None of the values below was calculated or measured; each is a machine-learned estimate of what the named method would yield. Some random noise has been added.

The ML-r2SCAN result for the segregation energy per dopant atom of the In-on-Si substitution at the interface of Si(111) with an overlayer of YPb2 (remark: an idealized interface) is -1.2 eV.
Evaluating the best-site segregation energy for an interface between Ni5Ga3 and Si(111) containing one Sc atom in an interstitial position (remark: an idealized interface) with ML-r2SCAN gives -2.96 eV.
The predicted segregation energy (negative when the best interface site is more stable than a site inside the semiconductor) for amorphous Ga2O3 on Si(001) with Ru at an interstitial site at the interface (remark: an idealized interface; a learned potential made the glass), using ML-r2SCAN, is about 0.0 eV.
With ML-r2SCAN, the segregation energy (best interface site versus semiconductor bulk, negative values favour pile-up) for interstitial Hf at the Ge(001) face beneath a layer of PdIn (remark: an idealized interface) is -2.4 eV.
Density functional theory with ML-r2SCAN puts the minimum segregation energy (interface minus semiconductor interior, at the most favourable site) for the amorphous La2O3/Si(001) heterointerface hosting the P-on-Si substitution (remark: an idealized interface; a learned potential made the glass) at -0.40 eV.
In ML-r2SCAN, the interfacial segregation energy (energy at the preferred interface site, taking the semiconductor interior as zero) associated with Sc on Si(001) with a substitutional Ga atom at the interface (remark: an idealized interface) is -1.20 eV.
The interface segregation energy (referenced to the dopant inside the semiconductor, negative if the best interface site attracts it) that ML-r2SCAN assigns to the Pd2Ge (Fe2P type)/Ge(111) interface with a single S atom replacing Ge (remark: an idealized interface) is -2.41 eV.
The ML-r2SCAN interfacial dopant segregation energy for the Cr interstitial at the buried interface of RhGe-covered SiGe(110) (remark: an idealized interface) is -2.23 eV.
Turning to an interface between YRh5 and Ge(111) containing an interstitial Co atom (remark: an idealized interface), the ML-r2SCAN interface segregation energy (lowest-energy interface site minus semiconductor bulk site) amounts to about -2.2 eV.
Method: ML-r2SCAN; property: interfacial segregation energy (energy at the preferred interface site, taking the semiconductor interior as zero); structure: the La2Ni3 (relaxed from COD 1540869)/Si(110) heterointerface hosting the Cu interstitial (remark: an idealized interface); value: -1.43 eV.
For the Hf_i defect at the SiGe(001) face beneath a layer of Ti5Si3 (Mn5Si3 type) (remark: an idealized interface), we find the ML-r2SCAN bulk-to-interface transfer energy (dopant energy at the best interface site minus that in the semiconductor) to be about -3.5 eV.
What does ML-r2SCAN give for the segregation energy (final minus initial energy as the dopant leaves the semiconductor interior for the best interface site) of Mo3Ge (A15) on Si(001) with an interstitial Au atom at the interface (remark: an idealized interface)? -2.7 eV.
If ML-r2SCAN is used for a substitutional B atom at the interface between Er (hcp) and Si(001) (remark: an idealized interface), the resulting dopant segregation energy (best interface site relative to the semiconductor interior, negative if the interface is preferred) is -0.9 eV.
The solute segregation energy (energy with the dopant at its preferred interface site less that with it in the semiconductor) obtained with ML-r2SCAN for a single N atom replacing Si at the buried interface of Ga-covered Si(111) (remark: an idealized interface) is about -1.24 eV.
ML-r2SCAN predicts the interfacial segregation energy for the vanadium interstitial located at the Si(001)/GdSi2 (ThSi2 type) boundary (remark: an idealized interface) to be -2.0 eV.
Applied to the Ni_i defect at an interface site in the Mo (bcc)/Si(111) stack (remark: an idealized interface), ML-r2SCAN gives the bulk-to-interface segregation energy as -1.7 eV.
